Formula & Space group & System & Method & Remark & Ionization energy [eV] \\
\hline
LaGaO₃ (lanthanum gallate) & R3̄c & (101̄4) face & ML-DFT-r2SCAN & - & 6.45 \\
(111̄) Li₂HgGeTe₂S₂ surface & C2 & - & ML-r2SCAN+rVV10 & - & 5.61 \\
(011̄2) ordered Ba₀.₅Ca₀.₅O surface & P3₁21 & - & ML-DFT-PBEsol & - & 3.36 \\
GdBi2O4I & P4/mmm & (001) surface & ML-DFT-r2SCAN & - & 6.76 \\
(010) CuCa₉O₁₀ surface & Imm2 & - & ML-r2SCAN+U+rVV10 & - & 4.06 \\
Y8Sb7PS24 & Pnma & (001) surface & ML-r2SCAN+D4 & - & 5.79 \\
(102̄) Br₂As₃P surface & P2₁ & - & ML-DFT-r2SCAN & - & 5.76 \\
(001) MnCu₂O₃ surface & Cmmm & - & ML-r2SCAN+U & - & 4.53 \\
Mn3Fe2Mo3Ru2O15 & C2/m & (10-1) surface & ML-r2SCAN+U & - & 4.66 \\
MgMnScO4 & P31m & (10-10) surface & ML-r2SCAN+U+rVV10 & - & 4.88 \\
(110) CaGeP₂ surface & I4̄2d & - & ML-DFT-r2SCAN & - & 4.52 \\
(111̄) Ca₄(N₂)F₆ surface & P1̄ & - & ML-r2SCAN+rVV10 & - & 4.45 \\
(001) BaMo₂O₆ surface & P2₁2₁2₁ & - & ML-DFT-r2SCAN & - & 4.42 \\
(110) KBe₄As₃ surface & P4/mmm & - & ML-DFT-r2SCAN & - & 3.90 \\
(001) BaB₂Se₆ surface & Cmce & - & ML-DFT-r2SCAN & - & 5.71 \\
(100) Er₃GaS₆ surface & Pnnm & - & ML-DFT-r2SCAN & 4f levels left out & 6.12 \\